Machine-learning estimates, not calculations

β-Ga2O3 in C2/m, C on O's site next to interstitial Ni by surrogate HSE06 => binding energy associated with C_O(-2) + Ni_i(0) → C_O–Ni_i(-2) 0.96 eV
wurtzite ZnO, Si_Zn substitutional defect adjacent to interstitial Cr by surrogate HSE06 (remark: shallow levels aren't counted) => +4/+3 ionization level above the VBM 0.73 eV
monoclinic HfO2, As interstitial in the +1 charge state by surrogate HSE06 => hopping barrier for long-range diffusion 2.76 eV
wurtzite GaN, Cl in place of one N atom next to an extra, interstitial Cu atom by surrogate HSE06 (remark: shallow levels aren't counted) => +3/+1 level, VBM-referenced 2.04 eV
zinc-blende ZnS in F-43m, Y_Zn-Cl_i pair by ML-HSE06 => complex binding energy for total charge +1 0.44 eV
sinoite (Si2N2O), 1NN complex of a vacant O site with a single Sr atom replacing Si by estimated HSE06 (remark: shallow levels aren't counted) => 0/-1 charge-state transition energy above the VBM 3.24 eV
4H-SiC in P63mc, complex of Ge replacing a C atom and an I_Si substitution by ML-predicted HSE06 => complex binding energy for total charge 0 0.4 eV
Si-I, nearest-neighbour pair of F occupying one Si site and the Co_i defect by estimated HSE06 => association energy for F_Si(+1) + Co_i(+1) → F_Si–Co_i(+2) 0.6 eV
HfZrO4 in Pc, Ca on the Hf site next to a missing Hf atom, an ordered alloy by surrogate HSE06 => pair binding energy at total charge -2 0.73 eV
wurtzite AlN, single C interstitial in the first coordination shell of substitutional Y on the Al site by ML-estimated HSE06 (remark: shallow levels aren't counted) => 0/-1 ionization level above the VBM 3.48 eV
m-ZrO2, nearest-neighbor pair of an O atom at an interstitial site and interstitial F by ML-HSE06 => binding energy of the pair in charge state -1 0.32 eV
rock-salt MgO, As_O substitution paired with K substituting for Mg by ML-predicted HSE06 => binding energy (positive if they attract) (As_O(+1) + K_Mg(-1) → As_O–K_Mg(0)) 1.13 eV